# Machine-learning estimates for possibly hypothetical materials

ML-r2SCAN meta-GGA run on Co₃Ni₃C in R3m finished: estimated bandgap energy = 0.00 eV
ML-r2SCAN+U run on VF₃ in Pm3̄m finished: hole eff. mass = 7.0 m_e